Crystal; Space group; System; Theory; Remark; Result
GaP; F-43m; Be on Ga's site, in the growth that favours it most; ML-r²SCAN with HSE06 band edges; further charges may be stable; defect formation energy with E_F halfway between the VBM and CBM -0.1 eV
ZnTe/Hg0.125Cd0.3125Mg0.5625Se on In0.625Al0.375As(001); -; -; ML-HSE06 + SOC; this method failed a lab check; barrier height for holes going from the first layer to the second layer 1.3 eV
HfPd6Au; P4/mmm; Pd migration by the vacancy mechanism, path: the easiest; ML-r²SCAN on a learned potential's paths; -; migration barrier E_m 0.9 eV
RuSi₂₆C₂₇; #216; -; ML-DFT-r2SCAN; -; static dielectric constant ε_0 10
P6/mmm ThIr5(0001) on P4mm BaTiO3(110); -; -; ML-r²SCAN+rVV10; this method failed a lab check; work of separation (WoS) 2.0 J m⁻²
NaCa₃GaSb₂Te₂; #14; -; ML-HSEsol; -; heat of formation -1.2 eV atom⁻¹
LiTlSnS₂; #12; at T = 300 K; ML-r²SCAN+rVV10; -; isotopically pure lattice thermal conductivity 0.8 W/m·K
FeSi2; Cmce; Al on Si's site, in the growth that favours it most; ML-r²SCAN with HSE06 band edges; further charges may be stable; defect formation energy with E_F halfway between the VBM and CBM 0.1 eV